Output of a DFT surrogate for possibly hypothetical materials:

Calculations on a (1 0 1)-oriented monoclinic Y₂GeTe₄ surface in #12 with ML-r2SCAN+rVV10 yield an ionization potential of 5.06 eV. With ML-r²SCAN, we obtain for a (1 1 0)-oriented tetragonal MgBe₃Te₄ surface in #115 an ionization potential of 5.64 eV. Calculations on a (0001)-oriented rhombohedral iron titanium trioxide surface in #148 with ML-r²SCAN yield an ionization potential of 3.76 eV. Calculations on a (1 0 1)-oriented orthorhombic barium zirconium selenide surface in #62 with ML-r²SCAN yield an ionization potential of 5.28 eV. Calculations on a (0 1 0)-oriented orthorhombic calcium scandium oxide surface in #64 with ML-r²SCAN yield an ionization potential of 5.46 eV. Calculations on a (0001)-oriented trigonal LiBa₆ScTe₄O₆ surface in #147 with ML-r2SCAN+rVV10 yield an ionization potential of 3.35 eV. With ML-r2SCAN+rVV10, we obtain for a (0001)-oriented trigonal potassium metatitanate surface in #147 an ionization potential of 4.48 eV. With ML-r²SCAN, we obtain for the (2-1-12) surface of Ni2HfZrS6 in P312 an ionization potential of 5.94 eV. Calculations on a (3 1 0)-oriented monoclinic Ba₂Mg₃H₁₀ surface in #6 with ML-r²SCAN yield an ionization potential of 5.22 eV. Calculations on a (1 0 0)-oriented tetragonal CaIn₂Se₄ surface in #97 with ML-r2SCAN+rVV10 yield an ionization potential of 6.34 eV. With ML-r2SCAN+rVV10, we obtain for a (2 0 1)-oriented monoclinic SbAsTe₃ surface in #12 an ionization potential of 4.91 eV. With ML-r²SCAN, we obtain for a (21̄1̄1)-oriented trigonal CsK₂LuSb₂O₈ surface in #147 an ionization potential of 5.44 eV. With ML-r²SCAN, we obtain for a (1 0 0)-oriented cubic HgY₁₆Ge₇Se₃₂ surface in #215 an ionization potential of 4.70 eV. With ML-r2SCAN+U, we obtain for the (110) surface of CuMoF5 in P-1 an ionization potential of 6.62 eV. Calculations on a (1 0 0)-oriented orthorhombic MoRh₂O₆ surface in #57 with ML-r2SCAN+U+rVV10 yield an ionization potential of 6.20 eV. Calculations on the (211) surface of C8H12O8Si in P-421c with ML-r2SCAN+rVV10 yield an ionization potential of 6.29 eV.